# Properties predicted by machine learning for materials that may not exist (not first-principles results)

Sb in an hcp Co matrix (T = 650 K) by ML-DFT (r2SCAN) → free energy of segregation to grain boundaries -0.59 eV